Approximate values: calculated results with some random noise added.

Density functional theory with approximate r2SCAN+rVV10 with HSE06 band edges puts the Schottky barrier to the valence band for a L12-ordered CuAu3(100)/tetragonal germanium dioxide (100) Schottky contact (remark: this method failed a lab check: a barrier's change between two metals on one substrate) at about 2.93 eV.
Here the migration barrier Em in the [1 0 1] direction for Ru diffusing interstitially in monoclinic ZrO2 (4+ charge state, unpaired electrons: 2) is given by approximate HSE06 hybrid DFT as 2.6 eV.
For In0.625Ga0.375P/In0.3125Ga0.6875As0.3125P0.6875, (001) orientation, at the in-plane lattice constant of GaAs, the valence band lineup (first layer measured from the second layer) expected from approximate HSE06+SOC is about -0.28 eV.
Our approximate r2SCAN meta-GGA estimate of the ΔE_seg (bulk Si → interface) for selenium occupying germanium or silicon sites at the interface of silicon grown on (001)-oriented Si0.75Ge0.25 (0.83 x 10^14 cm^-2) (remark: the alloy is an ordered stand-in) is about 0.0 eV.
Estimated 3D migration energy barrier Em for Sn migration by the vacancy mechanism in Nb (Im-3m, bcc, on Nb's site, paired with a vacancy of Nb) (approximate r2SCAN meta-GGA): 0.96 eV.
